Values estimated by a neural network for materials that may not exist (not calculations)

1. Sr2NiAu6Ge (R-3m): ML-r2SCAN volume-normalized absorption cross section of a small nanosphere in water (700–1350 nm) 6.61 μm²/μm³
2. ErAsO4 (I41/a): ML-r2SCAN index of refraction (n) 1.92
3. ScRh3Ga2 (P6/mmm): ML-r2SCAN absorptance averaged over the solar spectrum in the opaque limit 36.4 %
4. Ca3CuO4 (I222): ML-r2SCAN estimated band gap volume deformation potential 0.94 eV
5. NaYP2S6 (P-1): ML-r2SCAN n-type DOS effective mass 1.76 m_0
6. SrTaZn2Pd (I-4m2): ML-r2SCAN imaginary part of the dielectric constant due to interband transitions at 1.5 eV 20.6
7. BaSr2MgSi2O8 (P-3m1), V on Si's site, in the growth that favours it most: ML-r²SCAN with HSE06 band edges (remark: further charges may be stable) formation energy (charge -1, Fermi level at VBM) 5.38 eV
8. Mg3V2CrTe6 (P21/m): ML-r2SCAN imaginary part of the dielectric constant due to interband transitions at 0.75 eV 4.13